Q: What does ML-HSE06 give for N$_\text{S}$ in Ba$_{2}$SnB$_{2}$S$_{10}$ (#1) (remark: further charges may be stable)?
A: The transition level above valence band (+1/0) is 0.56 eV.

Q: What does ML-r2SCAN+rVV10 give for BN(111)B (F$\bar{4}$3m) covered by MgIn$_{2}$S$_{4}$(100) (Fd$\bar{3}$m), coincidence cell 2 (remark: this method failed a lab check)?
A: The work of separation is 1.48 J/m².